Estimated by a model fitted to DFT

According to ML-estimated r2SCAN+rVV10, NaCl-type HoS(100) on monoclinic TaAs2(20-1) has an ideal work of separation (W_sep) of 1.5 J m-2.
According to ML-estimated r2SCAN+rVV10, cubic LiZn(100) on tetragonal PrOI(001) (remark: this method failed a lab check: work of separation) has an ideal work of separation (W_sep) of 0.3 J m-2.